These calculated values have been blurred a little, so none is exact

approximate HSE06 predicts that a defect pair of F replacing O and an O-site vacancy in monoclinic HfO$_{2}$ has an association energy (Fermi energy at the conduction band edge, positive = bound) of 0.33 eV. approximate HSE06 predicts that S on C's site next to vanadium (V, which isn't a vacancy) on Si's site in 4H-SiC [P63mc] has an association energy (S$_{\mathrm{C}}$ (q = +1) + vanadium$_{\mathrm{Si}}$ (q = -1) ⇌ (S$_{\mathrm{C}}$–vanadium$_{\mathrm{Si}}$) (q = 0), positive = bound) of 1.74 eV.